# Output of a DFT surrogate for materials that may not exist (not simulated directly)

formula, space group, system, functional, isotopically pure lattice thermal conductivity [W/(m K)]
TlBiMg2O6, P-1, 300 K, ML-r²SCAN, 5.1